Estimates from a network trained on simulations for real and hypothetical materials (not first-principles results):

1. Ca$_3$Cd$_2$Te$_4$ [Cm]: ML-r2SCAN modulus of elasticity in shear 17.9 GPa
2. monolayer BiOI on Ag(100): ML-r²SCAN+rVV10 with HSE06 band edges (remark: this method failed a lab check) electron injection barrier -0.57 eV
3. CaTh$_2$B$_6$C$_3$(211) surface [P4/m]: ML-r2SCAN work function 3.11 eV
4. Y$_3$Mg$_{10}$Cu$_5$As$_{12}$ [Pmmm]: ML-r2SCAN ω$_p$ 1.65 eV